{"formula": "hexagonal Hf5Ge3", "sg": "P63/mcm", "case": "Hf vacancy (V_Hf) diffusion, path: the easiest", "xc": "ML-r2SCAN on a learned potential's paths", "diffusion energy barrier [eV]": 1.95}
{"formula": "Y5FeAg2", "sg": "Pbam", "case": "Y migration by the interstitial mechanism, path: the easiest", "xc": "ML-r2SCAN on a learned potential's paths", "diffusion energy barrier [eV]": 0.45}
{"formula": "orthorhombic BaTa2O6 (barium metatantalate)", "sg": "Pnma", "case": "O vacancy (V_O) diffusion, ion charge: -2, path: the easiest", "xc": "ML-r2SCAN on a learned potential's paths", "diffusion energy barrier [eV]": 0.78}
{"formula": "Na2CuSbS4", "sg": "I-4", "case": "Na migration by the interstitial mechanism, charge: 3, path: the easiest", "xc": "ML-HSE06 on a learned potential's paths", "diffusion energy barrier [eV]": 0.16}
{"formula": "cubic Zn3Cu3Ni2PdAu3", "sg": "F-43m", "case": "interstitial Ni diffusion, path: the easiest", "xc": "ML-r2SCAN on a learned potential's paths", "diffusion energy barrier [eV]": 0.38}
{"formula": "cubic FeV", "sg": "Fd-3m", "case": "Fe vacancy (Vac_Fe) diffusion, path: the easiest", "xc": "ML-r2SCAN on a learned potential's paths", "diffusion energy barrier [eV]": 1.07}
{"formula": "cubic Ca2O", "sg": "Pn-3m", "case": "interstitial Ca diffusion, ion charge: 1, path: the easiest", "xc": "ML-r2SCAN on a learned potential's paths", "diffusion energy barrier [eV]": 0.29}
{"formula": "orthorhombic Sr20Ge11", "sg": "Amm2", "case": "interstitial Sr diffusion, path: the easiest", "xc": "ML-r2SCAN on a learned potential's paths", "diffusion energy barrier [eV]": 0.48}
{"formula": "Co2TaO6", "sg": "P-31m", "case": "Ta migration by the vacancy mechanism, path: the easiest", "xc": "ML-r2SCAN on a learned potential's paths", "diffusion energy barrier [eV]": 3.51}
{"formula": "orthorhombic SrY2O4 (strontium yttrate)", "sg": "Pnma", "case": "O vacancy (V_O) diffusion, ion charge: -2, path: the easiest", "xc": "ML-r2SCAN on a learned potential's paths", "diffusion energy barrier [eV]": 0.63}
{"formula": "monoclinic AgSbW2O8", "sg": "C2/m", "case": "interstitial Ag diffusion, ion charge: 1, path: the easiest", "xc": "ML-r2SCAN on a learned potential's paths", "diffusion energy barrier [eV]": 0.80}
{"formula": "hexagonal BaAgAu", "sg": "P-6m2", "case": "interstitial Ag diffusion, path: the easiest", "xc": "ML-r2SCAN on a learned potential's paths", "diffusion energy barrier [eV]": 0.24}
{"formula": "orthorhombic PdBe2", "sg": "Amm2", "case": "Be vacancy (V_Be) diffusion, path: the easiest", "xc": "ML-r2SCAN+rVV10 on a learned potential's paths", "diffusion energy barrier [eV]": 0.77}
{"formula": "MoNSeO7", "sg": "P-1", "case": "N migration by the vacancy mechanism, charge: 3, path: the easiest", "xc": "ML-r2SCAN on a learned potential's paths", "diffusion energy barrier [eV]": 1.56}
{"formula": "monoclinic Li3NbO4 (trilithium niobate)", "sg": "C2/c", "case": "Li vacancy (V_Li) diffusion, ion charge: 1, path: the easiest", "xc": "ML-r2SCAN on a learned potential's paths", "diffusion energy barrier [eV]": 0.53}
{"formula": "triclinic YTi7Si8O28", "sg": "P1", "case": "Y vacancy (V_Y) diffusion, ion charge: 2, path: the easiest", "xc": "ML-HSE06 on a learned potential's paths", "diffusion energy barrier [eV]": 3.01}
{"formula": "trigonal SrSi4O9", "sg": "P321", "case": "Sr vacancy (V_Sr) diffusion, ion charge: 2, path: the easiest", "xc": "ML-r2SCAN on a learned potential's paths", "diffusion energy barrier [eV]": 2.12}
{"formula": "LiBiSe2", "sg": "Fd-3m", "case": "Se migration by the interstitial mechanism, path: the easiest", "xc": "ML-r2SCAN+rVV10 on a learned potential's paths", "diffusion energy barrier [eV]": 0.27}
{"formula": "Cs3MgF5", "sg": "P4/mmm", "case": "F migration by the vacancy mechanism, charge: -1, path: the easiest", "xc": "ML-r2SCAN on a learned potential's paths", "diffusion energy barrier [eV]": 0.23}
{"formula": "monoclinic NiMoO4 (nickel(II) molybdate)", "sg": "P2/c", "case": "O vacancy (V_O) diffusion, ion charge: -2, path: the easiest", "xc": "ML-HSE06 on a learned potential's paths", "diffusion energy barrier [eV]": 1.11}
{"formula": "triclinic GeNbSbO5", "sg": "P1", "case": "Ge vacancy (V_Ge) diffusion, ion charge: 2, path: the easiest", "xc": "ML-HSE06 on a learned potential's paths", "diffusion energy barrier [eV]": 1.32}
{"formula": "tetragonal Ni2B (dinickel boride)", "sg": "I4/mcm", "case": "Ni vacancy (V_Ni) diffusion, path: the easiest", "xc": "ML-r2SCAN on a learned potential's paths", "diffusion energy barrier [eV]": 1.23}
{"formula": "CaWO4", "sg": "I41/a", "case": "Ca migration by the vacancy mechanism, charge: 2, path: the easiest", "xc": "ML-r2SCAN on a learned potential's paths", "diffusion energy barrier [eV]": 1.91}